Neural-network predictions for known or invented materials:

BaSrAsCl (R3m) by ML-r²SCAN+rVV10 shifted to the HSE06 gap -> ordinary-ray index of refraction at a wavelength of 589 nm 2.8
CsKTl<sub>2</sub>Br<sub>8</sub> (I-4) by ML-r²SCAN+rVV10 shifted to the HSE06 gap -> ordinary-ray index of refraction at a wavelength of 589 nm 2.0
WMo3Te4Se4 (P3m1) by ML-r²SCAN+rVV10 shifted to the HSE06 gap -> ordinary-ray index of refraction at a wavelength of 589 nm 5.0
Sr2CrSnO6 (P4/mmm) by ML-r²SCAN+U shifted to the HSE06 gap -> ordinary-ray index of refraction at a wavelength of 589 nm 2.2
Ca<sub>5</sub>Cr<sub>3</sub>O<sub>12</sub>Br (P6<sub>3</sub>) by ML-r²SCAN+U shifted to the HSE06 gap -> ordinary-ray index of refraction at a wavelength of 589 nm 2.0
La<sub>6</sub>MgGe<sub>2</sub>Te<sub>14</sub> (I-4m2) by ML-r²SCAN+rVV10 shifted to the HSE06 gap -> ordinary-ray index of refraction at a wavelength of 589 nm 4.0
KRbCa<sub>2</sub>Br<sub>6</sub> (R3) by ML-r²SCAN+rVV10 shifted to the HSE06 gap -> ordinary-ray index of refraction at a wavelength of 589 nm 1.7
Rb4ZnSb2 (R-3m) by ML-r²SCAN+rVV10 shifted to the HSE06 gap -> ordinary-ray index of refraction at a wavelength of 589 nm 2.5
CaPbSi<sub>3</sub>O<sub>9</sub> (P-6c2) by ML-r²SCAN shifted to the HSE06 gap -> ordinary-ray index of refraction at a wavelength of 589 nm 1.7
K2(NO3)(N3) (P-421m) by ML-r²SCAN+rVV10 shifted to the HSE06 gap -> ordinary-ray index of refraction at a wavelength of 589 nm 1.7
ordered Ba<sub>0.2</sub>Ca<sub>0.8</sub>Te (I4/mmm) by ML-r²SCAN shifted to the HSE06 gap with spin–orbit coupling -> ordinary-ray index of refraction at a wavelength of 589 nm 2.6
K4Na2HfO5 (I4mm) by ML-r²SCAN shifted to the HSE06 gap -> ordinary-ray index of refraction at a wavelength of 589 nm 1.7